Estimated by a model fitted to DFT

When orthorhombic SiSe₂(010) on a spinel ZnCr₂O₄(100) substrate is calculated with surrogate r²SCAN+rVV10, the ideal work of separation is 0.7 J m⁻². When cubic ScS(100) on a tetragonal BiOF(001) substrate is calculated with surrogate r²SCAN+rVV10 (remark: this method failed a lab check: work of separation), the ideal work of separation is 1.4 J m⁻². We ran surrogate r²SCAN+rVV10 on tetragonal AlInP₂(112) [zincblende (110)] on a fluorite-type HgF₂(110) substrate and found that its ideal work of separation is 2.7 J m⁻². We ran surrogate r²SCAN+rVV10 on antifluorite Rh₂P(100) on a cubic VN(100) substrate and found that its ideal work of separation is 3 J m⁻². We ran surrogate r²SCAN+rVV10 on bct Pa(110) on a 6H SiC(0001)A substrate (remark: this method failed a lab check: work of separation) and found that its ideal work of separation is 5 J m⁻². We ran surrogate r²SCAN+rVV10 on orthorhombic MgB₄(100) on a cubic InP(111)A substrate and found that its ideal work of separation is 1 J m⁻². We ran surrogate r²SCAN+rVV10 on P63/mmc Sr(10-10) on P-3m1 Sc2C(0001) and found that its ideal work of separation is 1.4 J m⁻². We ran surrogate r²SCAN+rVV10 on the SrSnO₃(001) (orthorhombic perovskite structure)–CuZn(110) interface (remark: this method failed a lab check: a work of adhesion's change between two substrates) and found that its ideal work of separation is 1.3 J m⁻². When tetragonal AcOCl(001) on an orthorhombic SrN₆(001) substrate is calculated with surrogate r²SCAN+rVV10, the ideal work of separation is 0.5 J m⁻². When P6/mmm HfB2(11-20) on I4/mmm Ba4As2O(001) is calculated with surrogate r²SCAN+rVV10 (remark: this method failed a lab check: work of separation), the ideal work of separation is 1.4 J m⁻². When cubic RuAl(110) on a tetragonal Ta₂B(211) substrate is calculated with surrogate r²SCAN+rVV10, the ideal work of separation is 5.1 J m⁻². We ran surrogate r²SCAN+rVV10 on tetragonal Ba₂OTe(001) on a cubic Si(111) substrate and found that its ideal work of separation is 0.8 J m⁻². When cubic AlSb(111)A on a hexagonal CdSe(0001)B substrate is calculated with surrogate r²SCAN+rVV10, the ideal work of separation is 1.7 J m⁻². We ran surrogate r²SCAN+rVV10 on cubic Laves phase ScNi₂(111) on a tetragonal CuGaS₂(101) substrate (remark: this method failed a lab check: work of separation) and found that its ideal work of separation is 2.5 J m⁻². When cubic V₃Sb(110) on a cubic LaCd(111) substrate is calculated with surrogate r²SCAN+rVV10, the ideal work of separation is 3 J m⁻². We ran surrogate r²SCAN+rVV10 on FeB-type ZrGe(010) on a NaCl-type ErAs(100) substrate and found that its ideal work of separation is 1.6 J m⁻². When Cmcm NiB(010) on Pnma SrNbO3(101) is calculated with surrogate r²SCAN+rVV10, the ideal work of separation is 2.4 J m⁻². We ran surrogate r²SCAN+rVV10 on cubic Ta₃Al₂C(110) on a cuprite Cu₂O(110) substrate (remark: this method failed a lab check: work of separation) and found that its ideal work of separation is 3.2 J m⁻². When AlB2-type YSi₂(101̄1) on a hexagonal Nb₅N₆(101̄2) substrate is calculated with surrogate r²SCAN+rVV10, the ideal work of separation is 1.8 J m⁻². When tetragonal Y₂BiO₂(001) on a trigonal Si₃N₄(101̄0) substrate is calculated with surrogate r²SCAN+rVV10 (remark: this method failed a lab check: work of separation), the ideal work of separation is 3 J m⁻². When tetragonal TeO₂(110) on a tetragonal CuAlS₂(110) substrate is calculated with surrogate r²SCAN+rVV10, the ideal work of separation is 0.7 J m⁻². When Im-3m W(111) on I4/mcm Ta2Ni(211) is calculated with surrogate r²SCAN+rVV10, the ideal work of separation is 5.5 J m⁻². We ran surrogate r²SCAN+rVV10 on V(110) on Ta-ended Ta2AlC(0001) (211 MAX structure) (remark: this method has passed no lab check, and failed one on pairs that react) and found that its ideal work of separation is 5.2 J m⁻². We ran surrogate r²SCAN+rVV10 on tetragonal Zr₃GeO₈(101) on an orthorhombic RbO(011) substrate and found that its ideal work of separation is 1.3 J m⁻². When rhombohedral Ga₂O₃(0001) on an orthorhombic BaPdS₂(110) substrate is calculated with surrogate r²SCAN+rVV10, the ideal work of separation is 1.1 J m⁻². We ran surrogate r²SCAN+rVV10 on hexagonal Ru(101̄1) on a tetragonal W₅Si₃(100) substrate and found that its ideal work of separation is 3.9 J m⁻². When orthorhombic ZnSb(001) on a trigonal Mg₃Nb₆O₁₁(101̄0) substrate is calculated with surrogate r²SCAN+rVV10, the ideal work of separation is 1.3 J m⁻². When marcasite-type CuSe₂(010) on a monoclinic CuAl(001) substrate is calculated with surrogate r²SCAN+rVV10, the ideal work of separation is 1.7 J m⁻². We ran surrogate r²SCAN+rVV10 on P42/nmc HfO2(001) on P2/c InNbO4(010) and found that its ideal work of separation is 2 J m⁻². We ran surrogate r²SCAN+rVV10 on ZrSi2-type HfGe₂(010) on a hexagonal In₂Se₃(101̄0) substrate (remark: this method failed a lab check: work of separation) and found that its ideal work of separation is 1.3 J m⁻². We ran surrogate r²SCAN+rVV10 on orthorhombic BaPd(010) on a tetragonal RbAlF₄(001) substrate (remark: this method failed a lab check: work of separation) and found that its ideal work of separation is 0.2 J m⁻². When the ZnO(112̄0) (wurtzite structure)–NiAl(110) interface is calculated with surrogate r²SCAN+rVV10 (remark: this method failed a lab check: a work of adhesion's change between two substrates), the ideal work of separation is 1.5 J m⁻².